Estimates, from a fitted model

# ML-estimated shear modulus [GPa]; ML-estimated heat of formation [eV/atom]; ML-estimated atomic volume [Å³]
Li$_{1.78}$Se$_{0.8}$O$_{0.2}$, 29 -1.52 15.94
EuCu$_{2}$Si$_{1.45}$Ge$_{0.55}$, 54 -0.50 16.82
As$_{2}$Cs$_{9}$F$_{28}$Ga$_{3}$, 9 -2.90 19.15
Rb$_{4}$Se$_{3}$Tl$_{2}$, 6.9 -0.98 37.5
Cr$_{2}$GeN, 80 -0.40 11.40
Ti$_{3}$Ge$_{0.81}$Si$_{0.19}$C$_{2}$ (P6$_{3}$/mmc), 130 -0.91 12.20
Ta2Ge2Co, 100 -0.39 14.95
CuTa2O6, 79 -2.59 11.36